At the ML-DFT (r2SCAN) level, LaRuPdIn [P-3m1, trigonal] shows a predicted band gap of 0.00 eV.